Estimated by a model fitted to DFT

compound & space group & case & method & remark & donor level (0/+1) above Ev [eV] \\
\hline
o-HfO2 & Pca2_1, orthorhombic & lutetium–zirconium complex (Lu_Hf–Zr_Hf) & estimated HSE06 hybrid DFT & shallow levels aren't counted & 0.46 \\